crystal & symmetry & system & method & remark & result \\
\hline
ScPdCuSn₂ & I-4m2 & - & ML-r2SCAN meta-GGA & - & bulk modulus 98 GPa \\
film of NbO on O-terminated diamond(110) & - & - & ML-r²SCAN with HSE06 band edges & this method failed a lab check & electron barrier 3.4 eV \\
(113) RhPd₁₂Cu₃ surface & P4/mmm & - & an ML model of the study of adsorption in HSE06+D4 (starting from r²SCAN's structures) & - & adsorption energy of H2O by HSE06+D4 -0.6 eV \\
interface between amorphous Al₀.₈P₀.₂O₁.₇ and 1L-MoTe₂ & - & - & ML-r²SCAN with hybrid band edges & a learned potential made the glass; this method failed a lab check & electron barrier 1.7 eV \\
AgCuZnSnSe4 & I-4 & Al on Zn's site & ML-r²SCAN+rVV10 with HSE06 band edges & further charges may be stable & transition level above valence band (+1/0) 0.7 eV \\
amorphous aluminum hafnium oxynitride (Hf/(Al+Hf) = 0.2, N/(N+O) = 0.66) & - & - & ML-r²SCAN with HSE06's shift & a learned potential made the glass; this method failed a lab check & predicted Tauc gap 3.8 eV \\
Al₀.₅In₀.₅As/Al₀.₃₇₅Ga₀.₆₂₅As₀.₅Sb₀.₅ interface, coherently strained to (001)-oriented GaAs & - & - & ML-HSE06 with spin–orbit coupling & this method failed a lab check & electron barrier from the first layer into the second 0.2 eV \\
amorphous aluminum silicon tellurium oxynitride (Si/(Al+Si+Te) = 0.17, Te/(Al+Si+Te) = 0.16, N/(N+O) = 0.28) & - & - & ML-r²SCAN+rVV10 & a learned potential made the glass & density 3.7 g/cm³ \\
amorphous silicon zirconium oxynitride (Zr/(Si+Zr) = 0.35, N/(N+O) = 0.5) & - & - & ML-r²SCAN+rVV10 & a learned potential made the glass & formation energy -2.2 eV/atom \\
Sc6Ti10AlIn5Ru6 & Fmmm & - & ML-r2SCAN meta-GGA & - & energy of formation -0.5 eV per atom \\
La4Cu3Sb & Pmma & - & ML-r²SCAN+rVV10 & - & bulk modulus 55 GPa \\
full-Heusler Co₂FeAl(111)/defect chalcopyrite ZnAl₂Te₄(100) contact & - & - & ML-r²SCAN+rVV10 with HSE06 band edges & this method failed a lab check & electron barrier 1.5 eV \\
Pd₆Ge₂S & P-62m & - & ML-r2SCAN meta-GGA & - & predicted band gap 0.0 eV \\
amorphous silicon aluminum oxynitride (Al/(Si+Al) = 0.08, N/(N+O) = 0.29) & - & - & ML-r²SCAN with HSE06's shift & a learned potential made the glass; this method failed a lab check & predicted Tauc gap 5.6 eV \\
(001) BaCr₂Te₄ surface & Pmmn & - & ML-r2SCAN meta-GGA & - & ionization potential 3.2 eV \\
Ga(010) on CaZrO3(001) (orthorhombic perovskite structure) & - & - & ML-r²SCAN+rVV10 with HSE06 band edges & - & electron barrier 1.6 eV \\
Nb₃Cu & Pm-3n & neutral niobium vacancy (V_Nb), Nb-rich & ML-r2SCAN meta-GGA & - & defect formation energy 2.2 eV \\
Ga₀.₇₅In₀.₂₅P/In₀.₃₇₅Al₀.₆₂₅As₀.₅P₀.₅ interface, coherently strained to (110)-oriented Ge & - & - & ML-HSE06 with spin–orbit coupling & this method failed a lab check & hole barrier from the first layer into the second 0.0 eV \\
La₄CoO₈ & C2/c & - & ML-r²SCAN+U & - & energy of formation -3.1 eV per atom \\
NaGaTe2 & Cm & - & ML-HSE06+D3 & - & energy of formation -0.6 eV per atom \\
Cu5Ni2Mo5Pt14 & R3m & - & ML-r2SCAN meta-GGA & - & shear modulus 100 GPa \\
monolayer SnS2 on ZrSiS & - & - & ML-r²SCAN+rVV10 & - & unrelaxed work of separation 0.2 J/m² \\
SrMoO3 & Imma & Sr and O on each other's sites, charge: 0 & ML-r2SCAN meta-GGA & - & energy to exchange two nearby atoms 9.1 eV \\
SrAl₃Sc₂Co₂O₁₂ & P1 & neutral oxygen vacancy (V_O), O-rich & ML-r2SCAN meta-GGA & - & defect formation energy 2.1 eV \\